These calculated values have been blurred a little, so none is exact.

Within approximate DFT (r2SCAN), the unrelaxed interfacial separation energy per unit area for crystalline TiC on amorphous ZrO2 with 7 O/nm² between them (remark: a learned potential made the glass) comes to about 3.60 J/m2.
Question: For the hydrogen-oxygen pair (H(i)–O(i)) in 4H-carborundum, what is the pair binding energy for H(i)′ + O(i)^{×} ⇌ (H(i)–O(i))′ (energy cost of separating the pair) in approximate hybrid DFT (HSE06)? Answer: 0.79 eV.
System: Mn(i) diffusion in anatase titania (I41/amd, q = +3, unpaired electrons: 4); functional: approximate hybrid DFT (HSE06); migration barrier for 3D percolation: about 0.87 eV.
For the Σ17(530) Cu GB with S_Cu at the tight site, we find the approximate DFT (r2SCAN) grain boundary segregation energy per defect to be about -1.31 eV.
The table lists the approximate hybrid DFT (HSE06) migration barrier for 3D percolation for V(Te)-mediated Cl(Te) diffusion in zinc-blende ZnTe (F-43m, q = +1) as 1.80 eV.
For a system consisting of Si_Al or Si_Ga at the AlN/GaN(0001) interface (impurity sheet density 2.85×10¹⁴ cm⁻²), the approximate hybrid DFT (HSE06) dopant energy at the interface relative to that in bulk GaN is 0.3 eV.
When Al(100) on CaTiO3(010) (remark: this method failed a lab check: a barrier's change between two metals on one substrate) is treated with approximate r²SCAN+rVV10 with HSE06 band edges, the Schottky barrier height for holes is 3.5 eV.
Modelling Si0.5Ge0.5 on Ge(001) with a substitutional Sn impurity (Ge or Si site) at the interface (impurity sheet density 0.78×10¹⁴ cm⁻²) (remark: the alloy is an ordered stand-in) with approximate DFT (r2SCAN), one finds that the ΔE_seg (bulk Ge → interface) is 0.01 eV.
Q: What is the approximate HSE06 with spin–orbit coupling segregation energy relative to the bulk for the Si/amorphous Hf0.50Si0.50 interface (sample 3) with C in place of Si at site 2 of layer 1 (neighboring atoms: 3 Hf and 3 Si)? A: -1.11 eV.
The approximate r²SCAN with hybrid band edges functional places the ΔEv (barrier for holes) for the interface between Hf0.8Ga0.2O1.9 and 4H-SiC (remark: a learned potential made the glass) at 1.94 eV.
The predicted electron injection barrier shift for P for Si in plane 1 (site 1, with 1 Co and 3 Si as neighbours) at a contact of amorphous Co0.50Si0.50 on Si, sample 2, using approximate HSE06 (Ansatz, unrelaxed, k points: 2, spin: True), is about -0.2 eV.
Property: valence band offset Ev(PbSn0.5Ti0.5O3) − Ev(La0.5Bi0.5ScO3); system: PbSn0.5Ti0.5O3/La0.5Bi0.5ScO3 on KSbO3(001); approximate dielectric-dependent hybrid with spin–orbit coupling value: about -0.06 eV.
In approximate r²SCAN (VASP, relaxed), the segregation energy relative to the bulk associated with the In-for-Si substitution in layer 2 of a-Ni0.50(Si,Ge)0.50/Si0.5Ge0.5 interface sample 1 (site 2, NN: 2 Ge + 2 Si) is about -0.4 eV.
Note on Sn(i) diffusion in rutile titania (P42/mnm, q = +4): upper bound on the 3D migration barrier with approximate DFT (r2SCAN) is 2.02 eV.
